Surrogate-model predictions

Q: What does surrogate r2SCAN+rVV10 give for P-3m1 TiTe2(0001) on R-3 ZnGeO3(0001) (remark: this method failed a lab check: work of separation)?
A: The work of separation is 0.41 J/m².

Q: What does surrogate r2SCAN+rVV10 give for CuAl2 (110) on a TaNi3 (001) substrate?
A: The work of separation is 4.08 J/m².

Q: What does surrogate r2SCAN+rVV10 give for LiI (110) on a BaPbO3 (121) substrate?
A: The work of separation is 0.76 J/m².

Task: estimate the surrogate r2SCAN+rVV10 result for AuZn (100) on a CuInS2 (110) substrate (remark: this method failed a lab check: work of separation).
Answer: work of separation 1.32 J/m²

Q: What does surrogate r2SCAN+rVV10 give for CuTe (001) on a Cs2TeCl6 (110) substrate (remark: this method failed a lab check: work of separation)?
A: The work of separation is 0.16 J/m².

Q: What does surrogate r2SCAN+rVV10 give for I4/mmm Ba2SnO4(001) on Fm-3m PbSe(100)?
A: The work of separation is 0.89 J/m².

Q: What does surrogate r2SCAN+rVV10 give for YB12 (100) on a ZnO (10-10) substrate (remark: this method failed a lab check: work of separation)?
A: The work of separation is 2.32 J/m².

Q: What does surrogate r2SCAN+rVV10 give for KrF2 (101) on a ZnPdF6 (01-12) substrate?
A: The work of separation is 0.3 J/m².

Task: estimate the surrogate r2SCAN+rVV10 result for Bi3Se4 (0001) on a SrTiO3 (110) substrate (remark: this method failed a lab check: work of separation).
Answer: work of separation 0.34 J/m²

Task: estimate the surrogate r2SCAN+rVV10 result for hexagonal NbN (10-10) on a SrNbO3 (010) substrate.
Answer: work of separation 2.59 J/m²

Q: What does surrogate r2SCAN+rVV10 give for SrBi2O4 (100) on a SiC (100) [F-43m] substrate?
A: The work of separation is 1.52 J/m².

Task: estimate the surrogate r2SCAN+rVV10 result for Pd2Si (11-21) on a PbO (100) substrate (remark: this method failed a lab check: work of separation).
Answer: work of separation 0.67 J/m²